Task: estimate the ML-DFT-r2SCAN result for Zr3InMoN [P-3m1].
Answer: estimated energy gap 0.00 eV

Task: estimate the ML-DFT-r2SCAN result for Zr5MgSb3 [P63/mcm].
Answer: orientation-averaged linear expansion coefficient α(300 K) 9.6 ppm/°C

Q: What does ML-DFT-r2SCAN give for CrV(PO4)N [C2]?
A: The mh* is 9.9 m0.

Task: estimate the ML-DFT-r2SCAN result for the Re3Zr/a-HfO2 interface, with 7 O/nm² at the interface (remark: a learned potential made the glass; this method failed a lab check).
Answer: metal gate effective work function 4.10 eV

Q: What does ML-DFT-r2SCAN give for a neutral vacancy on the Gd sublattice (V_Gd) in Gd2SO2 [I4/mmm] (Gd-rich)?
A: The formation energy is 11.40 eV.

Task: estimate the ML-r²SCAN with HSE06 band edges result for antisite N on the H sublattice (N_H) in C6H16N6NiS2 [P-1] (remark: further charges may be stable).
Answer: (0/−) acceptor level above the valence band 3.04 eV

Q: What does ML-r²SCAN+D3 give for non-crystalline SeS (atomic ratio Se:S = 46:54) (remark: a learned potential made the glass)?
A: The estimated electronic gap not counting tail states is 2.04 eV.

Q: What does ML-DFT-r2SCAN give for the (11-2) face of manganese(II) nitride [C2/m]?
A: The E_surf is 1.12 J/m².